ErSb/SiGe (110) interface
functional: ML-DFT (r2SCAN)
interface energy: 0.93 J/m²

amorphous SiO2/HfO2 gate stack with 75% Al–25% La oxide dipole layer
functional: ML-DFT (r2SCAN)
remark: a learned potential made the glass; this method failed a lab check; the HfO2 is largely crystalline
threshold shift: -0.162 V

Cs2CuGeTe2S (C2/m)
functional: ML-HSEsol
estimated band gap: 1.61 eV

Bi2ZrO5 (P-4), (110) face
functional: ML-RPBE
adsorption energy of CO by RPBE: -0.26 eV

KRbTe (P4/nmm), Rb migration by the vacancy mechanism, charge: 1, path: the easiest
functional: ML-HSE06 on a learned potential's paths
migration barrier: 0.38 eV

K4TiSiF12 (Pmn21)
functional: ML-DFT (r2SCAN)
electronic permittivity by r2SCAN: 2.03

InAl4S7 (Pbcn)
functional: ML-r²SCAN+rVV10
formation energy: -1.10 eV per atom

Hf0.5Zr0.31Al0.1Ba0.09O1.175N0.457 glass
functional: ML-r²SCAN+rVV10
remark: a learned potential made the glass
formation energy: -3.03 eV/atom

amorphous SiO2/HfO2 with an oxide layer of 75% Lu and 25% Eu
functional: ML-DFT (r2SCAN)
remark: a learned potential made the glass; this method failed a lab check; the HfO2 is largely crystalline
threshold shift: -0.302 V

LiScMnZn5Pt2 (Cmmm), (110) face
functional: ML-DFT (r2SCAN)
surface energy: 1.30 J/m²

Nb (110)/CuAlO2 (01−12)
functional: ML-r²SCAN+rVV10 with HSE06 band edges
electron barrier: 1.72 eV

Ca9La16Zn3Ru4 (P2_12_12)
functional: ML-DFT (r2SCAN)
bulk modulus: 29.0 GPa

orthorhombic Mg2PN3 (100) covered by tetragonal TaAs (001)
functional: ML-r²SCAN+rVV10 with HSE06 band edges
remark: this method failed a lab check
electron barrier: 2.48 eV

NiTiTe (P2_13)
functional: ML-DFT (r2SCAN)
resistivity at 300 K: 90 μΩ cm

RbBaSr6CoNi3F24 (Cm)
functional: ML-r²SCAN+U
bulk modulus: 69 GPa

ZnAlPS (R3m), Si on Al's site
functional: an ML model of the study of a defect (r²SCAN, against HSE06's band edges, with one trapped carrier's self-interaction removed)
remark: further charges may be stable
defect's formation energy in mid-gap, under the growth that favours it: 0.16 eV

Ni2Ge/ZnO (000-1) interface
functional: ML-DFT (r2SCAN)
interface energy: 1.50 J/m²

60.1GeO2-30.6HfO2-4.9Ta2O5-4.4La2O3 glass (mol%)
functional: ML-r²SCAN+rVV10
remark: a learned potential made the glass
formation energy: -2.55 eV/atom

copper tantalum selenide (P-43m), (111) face, from the bulk band edges
functional: ML-r²SCAN+rVV10
ionization potential: 5.16 eV

37.9Ta2O5-34.5ZnO-27.6SiO2 glass (mol%)
functional: ML-r²SCAN+rVV10
remark: a learned potential made the glass
density: 6.30 g/cm³

Ta2Cu3Zn2 (I4/mmm)
functional: ML-DFT (r2SCAN)
formation energy: -0.02 eV per atom

Ti (P6/mmm), dilute Rh solute
functional: ML-DFT (r2SCAN)
heat of solution from its element: -0.98 eV

PtRh2Si2 (I4/mmm), neutral Pt vacancy, Pt-rich regime
functional: ML-DFT (r2SCAN)
formation energy: 1.32 eV

Nb3Ga/diamond (001) interface
functional: ML-DFT (r2SCAN)
interface energy: 3.50 J/m²

90.7HfO2-6.2SiO2-3.1Ta2O5 glass (mol%)
functional: ML-r²SCAN+rVV10
remark: a learned potential made the glass
formation energy: -3.65 eV/atom

Ac2NCl3 (C2/m)
functional: ML-DFT (r2SCAN)
bulk modulus: 37.9 GPa

Fe6CrO8 (C2/m)
functional: ML-r²SCAN+U
formation energy: -1.64 eV per atom

orthorhombic LaLuO3 (001) covered by cubic Nb (111)
functional: ML-r²SCAN+rVV10 with HSE06 band edges
remark: this method failed a lab check
electron barrier: 2.42 eV

Ba2AlN2F (P63mc)
functional: ML-DFT (r2SCAN)
electronic permittivity: 5.03

AgVP2S6 (P1), Ag interstitial migration, ion charge: 1, path: the easiest
functional: ML-HSE06 on a learned potential's paths
migration barrier: 0.40 eV

amorphous Sb35Ge28Ga7Se30
functional: ML-r²SCAN+rVV10
remark: a learned potential made the glass
density: 5.39 g/cm³

31.5B2O3-63SiO2-5.5Al2O3 glass (mol%)
functional: ML-r²SCAN with HSE06's shift
remark: a learned potential made the glass; this method failed a lab check
estimated Tauc gap: 7.90 eV